Estimates, from a fitted model

Columns: ML-estimated melting point [kelvin]; ML-estimated incompressibility [gigapascals]
F2: 78.0, 4.01
Fe$_3$Mo: 1656, 206
Fe$_3$Cl$_8$: 622, 18.2
Sr7Ni3: 795, 20.2
VBr$_3$O: 392, 10.9
CuGa$_{0.12}$In$_{0.88}$Se$_2$: 1200, 57
Au4Br7: 519, 15.6
Ni$_2$Co$_5$: 1646, 191